Estimated by a model fitted to DFT

Task: estimate the ML-predicted r2SCAN+rVV10 result for an I4/mmm Pt2Si(100)/Cmcm ScGe(010) junction.
Answer: interfacial work of separation 2.76 J/m²